Estimates for ideal, clean interfaces

Calculations on R-3m KErS2(0001) on C2/c PrNbO4(22-1) with ML-predicted r²SCAN+rVV10 yield a separation work of 0.29 J m⁻².
Calculations on the cubic DyH₂(111)/tetragonal HgCdTe₂(100) [zincblende (110)] interface with ML-predicted r²SCAN+rVV10 (remark: this method failed a lab check: work of separation) yield a separation work of 1.23 J m⁻².
Calculations on the cubic CdSe(110)/hexagonal CrSi₂(101̄0) interface with ML-predicted r²SCAN+rVV10 yield a separation work of 1.59 J m⁻².
Calculations on the cubic Laves phase PrPt₂(111)/α-SnWO₄(010) interface with ML-predicted r²SCAN+rVV10 (remark: this method failed a lab check: work of separation) yield a separation work of 2.64 J m⁻².
Calculations on the MAX-phase V₂GaC(0001)/zircon-type YVO₄(110) interface with ML-predicted r²SCAN+rVV10 (remark: this method failed a lab check: work of separation) yield a separation work of 2.34 J m⁻².
With ML-predicted r²SCAN+rVV10, we obtain for Fm-3m LaMg3(100) on Fm-3m HfC(100) a separation work of 2.16 J m⁻².
Calculations on P3121 GaAsO4(01-12) on Fm-3m KI(100) with ML-predicted r²SCAN+rVV10 yield a separation work of 0.36 J m⁻².
With ML-predicted r²SCAN+rVV10, we obtain for the cubic NiAl(110)/wurtz-stannite Cu₂MgSiS₄(010) interface (remark: this method failed a lab check: work of separation) a separation work of 0.94 J m⁻².
Calculations on the α-V₃S(100)/cubic OsSi(100) interface with ML-predicted r²SCAN+rVV10 (remark: this method failed a lab check: work of separation) yield a separation work of 4.36 J m⁻².
Calculations on the B2 ErMg(111)/monoclinic TaAs₂(101̄) interface with ML-predicted r²SCAN+rVV10 yield a separation work of 2.87 J m⁻².
Calculations on Ru(0001) on an anti-rutile-structured Ti₂N(110) substrate with ML-predicted r²SCAN+rVV10 (remark: this method has passed no lab check, and failed one on pairs that react) yield an ideal work of separation (W_sep) of 3.95 J m⁻².
With ML-predicted r²SCAN+rVV10, we obtain for P4/mmm FePd(101) on Cmcm TiSi2(010) a separation work of 3.66 J m⁻².
Calculations on I4/mmm In(101) on Fm-3m NdS(100) with ML-predicted r²SCAN+rVV10 yield a separation work of 1.01 J m⁻².
With ML-predicted r²SCAN+rVV10, we obtain for the cubic RuAl(111)/fcc Ni(100) interface a separation work of 4.2 J m⁻².
With ML-predicted r²SCAN+rVV10, we obtain for the hexagonal Hf(101̄1)/cubic RbAu(110) interface (remark: this method failed a lab check: work of separation) a separation work of 1.91 J m⁻².
With ML-predicted r²SCAN+rVV10, we obtain for Cu(001) on an O-terminated delafossite-structured PtCoO₂(011̄1) substrate (remark: this method has passed no lab check, and failed one on pairs that react) an ideal work of separation (W_sep) of 2.25 J m⁻².